Output of a DFT surrogate for possibly hypothetical materials.

ML-r²SCAN+rVV10 predicts that melt-quenched amorphous hafnium lead yttrium oxide (Hf0.69Pb0.21Y0.1O1.74) (remark: a learned potential made the glass) has a formation energy per atom of -3.35 eV/atom.
ML-r²SCAN+rVV10 predicts that amorphous Nb76Ge24 oxide (remark: a learned potential made the glass) has a formation energy per atom of -2.59 eV/atom.
ML-r²SCAN+rVV10 gives melt-quenched amorphous silicon boron aluminum oxide (Si0.46B0.33Al0.21O1.73) (remark: a learned potential made the glass) a formation energy per atom of -2.85 eV/atom.
ML-r²SCAN+rVV10 gives amorphous Hf75Si16Al9 oxynitride with 36% N (remark: a learned potential made the glass) a formation energy per atom of -2.80 eV/atom.
ML-r²SCAN+rVV10 gives melt-quenched amorphous zirconium hafnium lutetium oxide (Zr0.64Hf0.29Lu0.07O1.965) (remark: a learned potential made the glass) a formation energy per atom of -3.70 eV/atom.
ML-r²SCAN+rVV10 gives melt-quenched amorphous Se-Si-S-Nb (22 at.% Si, 22 at.% S and 19 at.% Nb, balance Se) (remark: a learned potential made the glass) a formation energy per atom of -0.63 eV/atom.
ML-r²SCAN+rVV10 gives melt-quenched amorphous Ge-Te-S-Se (24 at.% Te, 19 at.% S and 16 at.% Se, balance Ge) (remark: a learned potential made the glass) a formation energy per atom of -0.09 eV/atom.
ML-r²SCAN+rVV10 gives melt-quenched amorphous Te-Nb-O (cation ratio Te:Nb = 82:18) (remark: a learned potential made the glass) a formation energy per atom of -1.44 eV/atom.
ML-r²SCAN+rVV10 gives amorphous Sn49Zn27Ga24 oxide (remark: a learned potential made the glass) a formation energy per atom of -1.77 eV/atom.
ML-r²SCAN+rVV10 predicts that melt-quenched amorphous tungsten lanthanum titanium oxide (W0.63La0.31Ti0.06O2.475) (remark: a learned potential made the glass) has a formation energy per atom of -2.75 eV/atom.
ML-r²SCAN+rVV10 predicts that amorphous Si50Sr44P4K2 oxide (remark: a learned potential made the glass) has a formation energy per atom of -3.17 eV/atom.
ML-DFT (r2SCAN) gives a-Cr-Co-Al-B (17 at.% Co, 6 at.% Al and 4 at.% B, balance Cr) (remark: a learned potential made the glass) a formation energy per atom of 0.35 eV/atom.
ML-r²SCAN+rVV10 predicts that melt-quenched amorphous Zr23.8Hf11.7O51.6N12.9 (remark: a learned potential made the glass) has a formation energy per atom of -3.25 eV/atom.
ML-r²SCAN+rVV10 predicts that melt-quenched amorphous IGZO (Zn:In:Ga = 65:26:9) (remark: a learned potential made the glass) has a formation energy per atom of -1.65 eV/atom.
ML-r²SCAN+rVV10 gives amorphous Sb13Ge15Te62Se10 (remark: a learned potential made the glass) a formation energy per atom of 0.02 eV/atom.
ML-DFT (r2SCAN) predicts that a-Ni-Ta-Co (13 at.% Ta and 3 at.% Co, balance Ni) (remark: a learned potential made the glass) has a formation energy per atom of -0.03 eV/atom.
ML-r²SCAN+rVV10 predicts that melt-quenched amorphous Sb-Te-Ge-S (30 at.% Te, 26 at.% Ge and 14 at.% S, balance Sb) (remark: a learned potential made the glass) has a formation energy per atom of 0.02 eV/atom.
ML-r²SCAN+rVV10 predicts that melt-quenched amorphous lanthanum zirconium oxide (La0.67Zr0.33O1.665) (remark: a learned potential made the glass) has a formation energy per atom of -3.72 eV/atom.
ML-r²SCAN+rVV10 gives melt-quenched amorphous hafnium lanthanum tantalum silicon oxide (Hf0.33La0.28Ta0.22Si0.17O1.97) (remark: a learned potential made the glass) a formation energy per atom of -3.48 eV/atom.
ML-r²SCAN+rVV10 predicts that melt-quenched amorphous tin gallium silicon indium oxide (Sn0.39Ga0.37Si0.2In0.04O1.795) (remark: a learned potential made the glass) has a formation energy per atom of -2.06 eV/atom.
ML-r²SCAN+rVV10 predicts that melt-quenched amorphous IGZO (Zn:Ga:In = 56:23:21) (remark: a learned potential made the glass) has a formation energy per atom of -1.71 eV/atom.
ML-r²SCAN+rVV10 predicts that amorphous In65Sn21Zn14 oxide (remark: a learned potential made the glass) has a formation energy per atom of -1.75 eV/atom.
ML-r²SCAN+rVV10 gives melt-quenched amorphous Te-P-Se-Ge (31 at.% P, 20 at.% Se and 10 at.% Ge, balance Te) (remark: a learned potential made the glass) a formation energy per atom of 0.08 eV/atom.
ML-r²SCAN+rVV10 gives amorphous Co71Al29 oxynitride with 22% N (remark: a learned potential made the glass) a formation energy per atom of -1.78 eV/atom.
ML-r²SCAN+rVV10 predicts that melt-quenched amorphous Zr31B5.5O50.2N13.3 (remark: a learned potential made the glass) has a formation energy per atom of -3.06 eV/atom.
ML-r²SCAN+rVV10 gives melt-quenched amorphous Se-P-Si (10 at.% P and 7 at.% Si, balance Se) (remark: a learned potential made the glass) a formation energy per atom of -0.03 eV/atom.
ML-r²SCAN+rVV10 predicts that melt-quenched amorphous Hf31.2Al3.9O58.4N6.5 (remark: a learned potential made the glass) has a formation energy per atom of -3.47 eV/atom.
ML-r²SCAN+rVV10 predicts that melt-quenched amorphous hafnium zirconium lanthanum oxide (Hf0.73Zr0.19La0.08O1.96) (remark: a learned potential made the glass) has a formation energy per atom of -3.74 eV/atom.
ML-r²SCAN+rVV10 gives amorphous Ga6Te69S25 (remark: a learned potential made the glass) a formation energy per atom of 0.01 eV/atom.
ML-r²SCAN+rVV10 gives melt-quenched amorphous tantalum zirconium silicon oxide (Ta0.55Zr0.38Si0.07O2.275) (remark: a learned potential made the glass) a formation energy per atom of -3.24 eV/atom.
ML-r²SCAN+rVV10 gives melt-quenched amorphous Te-Se-In-Ge (29 at.% Se, 25 at.% In and 17 at.% Ge, balance Te) (remark: a learned potential made the glass) a formation energy per atom of -0.27 eV/atom.
ML-r²SCAN+rVV10 predicts that amorphous Al71Sb29 oxide (remark: a learned potential made the glass) has a formation energy per atom of -2.63 eV/atom.